Estimates, from a fitted model

The ML-estimated static dielectric constant ε(0) of Cd$_3$SrTa$_2$O$_9$ lies near 29.9.